Output of a DFT surrogate for known or invented materials (not first-principles results):

When the iron(110)/1L gallium telluride junction is calculated with ML-r²SCAN+rVV10 with HSE06 band edges (remark: this method failed a lab check), the electron barrier is 0.63 eV. When the zirconium silicon sulfide/1L molybdenum diselenide junction is calculated with ML-r²SCAN+rVV10 with HSE06 band edges (remark: this method failed a lab check), the electron barrier is 1.06 eV. We ran ML-r²SCAN+rVV10 with HSE06 band edges on the nickel disilicide (111)/1L WSi2N4 junction (remark: this method failed a lab check) and found that its electron barrier is 1.47 eV. We ran ML-r²SCAN+rVV10 with HSE06 band edges on the osmium(10-10)/1L platinum ditelluride junction (remark: this method failed a lab check) and found that its electron barrier is 1.11 eV. When the nickel disilicide (111)/1L palladium diselenide junction is calculated with ML-r²SCAN+rVV10 with HSE06 band edges (remark: this method failed a lab check), the electron barrier is 0.98 eV. We ran ML-r²SCAN+rVV10 with HSE06 band edges on the platinum(100)/1L palladium diselenide junction (remark: this method failed a lab check) and found that its electron barrier is 0.96 eV. When the titanium carbide (100)/1L MoSi2N4 junction is calculated with ML-r²SCAN+rVV10 with HSE06 band edges (remark: this method failed a lab check), the electron barrier is 0.77 eV. When the titanium disulfide/1L α-In2Se3 (octahedral indium down) junction is calculated with ML-r²SCAN+rVV10 with HSE06 band edges (remark: this method failed a lab check), the electron barrier is 0.47 eV. When monolayer SnS2 on Cr(100) is calculated with ML-r²SCAN+rVV10 with HSE06 band edges (remark: this method failed a lab check), the electron barrier is 0.75 eV. When the niobium carbide (100)/1L h-BN junction is calculated with ML-r²SCAN+rVV10 with HSE06 band edges (remark: this method failed a lab check), the electron barrier is 2.13 eV. We ran ML-r²SCAN+rVV10 with HSE06 band edges on monolayer GeS on Ga(010) (remark: this method failed a lab check) and found that its electron barrier is 1.03 eV. We ran ML-r²SCAN+rVV10 with HSE06 band edges on the nickel monoaluminide (110)/1L α-In2Se3 (octahedral indium down) junction (remark: this method failed a lab check) and found that its electron barrier is -0.15 eV. When the ruthenium aluminide (110)/1L tin monosulfide junction is calculated with ML-r²SCAN+rVV10 with HSE06 band edges (remark: this method failed a lab check), the electron barrier is 0.93 eV. We ran ML-r²SCAN+rVV10 with HSE06 band edges on the zirconium carbide (100)/1L bismuth telluride junction (remark: this method failed a lab check) and found that its electron barrier is -0.75 eV. We ran ML-r²SCAN+rVV10 with HSE06 band edges on monolayer GeSe on As(01-12) (remark: this method failed a lab check) and found that its electron barrier is 1.17 eV. When the platinum(110)/1L h-BN junction is calculated with ML-r²SCAN+rVV10 with HSE06 band edges (remark: this method failed a lab check), the electron barrier is 2.89 eV.